Surrogate-model predictions

| Crystal | Functional | Remark | W_sep [J/m²] |
|---|---|---|---|
| dicalcium silicide (100)/RbNdSe2 (10-14) interface | surrogate r2SCAN+rVV10 | - | 0.87 |
| tin (101)/tetragonal lead titanate (100) interface | surrogate r2SCAN+rVV10 | this method failed a lab check: work of separation | 0.58 |